According to ML-r2SCAN meta-GGA, F2La4NbO10Sb (space group Pnma, orthorhombic) has a Poisson's coefficient ν of 0.301.
According to ML-r2SCAN+U, As4Mg3O14 (space group P1, triclinic) has a valence band DOS mass of 13.8 m_e.